Predictions of a model fitted to DFT (not calculations).

Calculations on the PtCoO$_{2}$(01$\bar{1}$2)/Cr(110) interface with ML-r²SCAN+rVV10 (remark: this method failed a lab check) yield a W$_{sep}$ of 3.60 J m⁻².
With ML-r²SCAN+rVV10, we obtain for tetragonal Rb$_{9}$Na$_{3}$Ag$_{8}$Pt$_{4}$I$_{36}$ (P4/mmm, tetragonal) a heat of formation of -0.81 eV atom⁻¹.
With ML-HSE06 + spin-orbit coupling, we obtain for a Ga$_{0.875}$In$_{0.125}$P/Ga$_{0.1875}$Al$_{0.8125}$P heterostructure on GaAs(110) (remark: this method failed a lab check) a valence band offset (first layer relative to the second layer) of 0.44 eV.
With ML-r²SCAN+rVV10, we obtain for NbC(100)/ML HfS$_{2}$ a W$_{ad}$ (unrelaxed) of 0.94 J m⁻².
With ML-r2SCAN, we obtain for the Ir_Te + Te_Ir antisite pair in rhombohedral Y$_{8}$Ge$_{3}$TeAs$_{3}$Ir (R$\bar{3}$m, rhombohedral) (charge: 0) a formation energy of a pair of neighbouring anti-site defects of 1.32 eV.
With ML-r2SCAN, we obtain for the tetragonal CuAlSiTe$_{4}$ (101) surface (I$\bar{4}$, tetragonal) an ionization potential of 5.26 eV.
Calculations on orthorhombic rubidium vanadium oxide (Rb$_{3}$VO$_{4}$) (Pnma, orthorhombic) with ML-HSE06 yield an estimated VBM–CBM gap of 5.47 eV.
Calculations on tetragonal MoO$_{2}$(101) on an InAs(110) substrate with ML-r²SCAN+rVV10 (remark: this method failed a lab check) yield a W$_{sep}$ of 0.81 J m⁻².